Crystal  Symmetry  Case  Method  Ionization potential [eV]
CaO  P63/mmc  (11-20) surface, from the bulk band edges  ML-HSE06 hybrid DFT  4.5
Cd(SCN)2  P-1  (100) surface, from the bulk band edges  ML-r²SCAN+rVV10  6.8
(20-1) strontium calcium orthosilicate surface  P21/m, monoclinic  from the bulk band edges  ML-r2SCAN meta-GGA  4.6
Na4Li2HfSi2Se3S6  P1  (-111) surface, from the bulk band edges  ML-HSE06 hybrid DFT  6.1
Sr4Ti3Cu2Ag6Te12S2  I222  (010) surface, from the bulk band edges  ML-r2SCAN meta-GGA  4.8
(001) Hf2 N2 Te1 surface  Immm, orthorhombic  from the bulk band edges  ML-r2SCAN meta-GGA  5.9
(001) C7H5I2O2Re surface  C2/m, monoclinic  from the bulk band edges  ML-HSE06 hybrid DFT  5.6
(110) zirconium triselenide surface  Cmcm, orthorhombic  from the bulk band edges  ML-r²SCAN+rVV10  5.3
(001) Bi1 S6 Sb3 surface  P21/m, monoclinic  from the bulk band edges  ML-HSE06 hybrid DFT  6.1
(100) Mn3 O14 P4 Sr1 surface  P21/c, monoclinic  from the bulk band edges  ML-r²SCAN+U  7.0
(100) Ni4 O9 U2 surface  Pbcn, orthorhombic  from the bulk band edges  ML-HSE06 hybrid DFT  6.1
(01-1) Au1 Ca1 F6 surface  P-1, triclinic  from the bulk band edges  ML-r2SCAN meta-GGA  8.5